| Compound | Functional | Remark | Ideal work of separation [J m⁻²] |
|---|---|---|---|
| interface between Cr(110) and BeAl2O4(101) (olivine structure) | ML-r²SCAN+rVV10 | this method failed a lab check | 1.84 |
| interface between Sn(100) and CoSi(001) (FeSi structure) | ML-r²SCAN+rVV10 | this method failed a lab check | 1.88 |
| interface between Cu(001) and B-terminated MgB2(10−14) (aluminium diboride structure) | ML-r²SCAN+rVV10 | this method failed a lab check | 2.55 |
| interface between Pb(001) and S-terminated Ti2SC(0001) (211 MAX structure) | ML-r²SCAN+rVV10 | this method failed a lab check | 0.99 |
| interface between Cu(111) and Sr-terminated SrVO3(001) (cubic perovskite structure) | ML-r²SCAN+rVV10 | this method failed a lab check | 1.05 |
| interface between Ir(001) and NbB(111) (CrB structure) | ML-r²SCAN+rVV10 | this method failed a lab check | 5.62 |
| interface between Ni(001) and B-terminated ReB2(0001) (rhenium diboride structure) | ML-r²SCAN+rVV10 | this method failed a lab check | 4.15 |
| interface between Al(001) and NbC(001) (rock salt structure) | ML-r²SCAN+rVV10 | this method failed a lab check | 1.76 |
| interface between Ni(001) and Ti-terminated CaTiO3(010) (orthorhombic perovskite structure) | ML-r²SCAN+rVV10 | this method failed a lab check | 1.90 |
| interface between Pb(001) and NbC(001) (rock salt structure) | ML-r²SCAN+rVV10 | this method failed a lab check | 0.94 |
| interface between Pd(001) and YSi(111) (CrB structure) | ML-r²SCAN+rVV10 | this method failed a lab check | 4.12 |
| CuZn(110) on MoSi-ended Mo5Si3(110) (W5Si3 structure) | ML-r²SCAN+rVV10 | this method failed a lab check | 3.38 |
| interface between Be(0001) and Sn-terminated SrSnO3(010) (orthorhombic perovskite structure) | ML-r²SCAN+rVV10 | this method failed a lab check | 2.08 |
| interface between Sb(0001) and Al-terminated Ti2AlC(0001) (211 MAX structure) | ML-r²SCAN+rVV10 | this method failed a lab check | 0.81 |
| interface between Na(110) and PbF2(111) (fluorite structure) | ML-r²SCAN+rVV10 | this method failed a lab check | 0.60 |
| interface between Co(0001) and Ga2O3(11−20) (corundum structure) | ML-r²SCAN+rVV10 | this method failed a lab check | 1.74 |